Approximate values: calculated results with some random noise added.

With approximate r²SCAN+rVV10 with HSE06 band edges, the conduction offset (film less substrate) for F-43m VFeSb(110) on Pmc21 AlInN2(100) [wurtzite (11-20)] is about 0.90 eV.
With the approximate r²SCAN+rVV10 with HSE06 band edges functional, the conduction offset (film less substrate) for C2/m In2Si2O7(010) on P-4m2 HgCdTe2(100) [zincblende (110)] works out to about 1.79 eV.
Using approximate r²SCAN+rVV10 with HSE06 band edges, we find that the conduction offset (film less substrate) for R-3m KNdS2(10-14) on R-3c AlF3(11-20) (remark: 4f levels left out) is about -1.11 eV.
Approximate r²SCAN+rVV10 with HSE06 band edges conduction offset (film less substrate) for P41212 TeO2(100) on P4/nmm LiOH(001): about -0.93 eV.
Based on approximate r²SCAN+rVV10 with HSE06 band edges, the conduction offset (film less substrate) for Rb2Se (111) [Fm-3m] grown on MoS2 (0001) [P6_3/mmc] is estimated at about 2.01 eV.
The approximate r²SCAN+rVV10 with HSE06 band edges functional places the conduction offset (film less substrate) for P63mc CdS(10-10) on Fd-3m Ge(111) at about -0.6 eV.
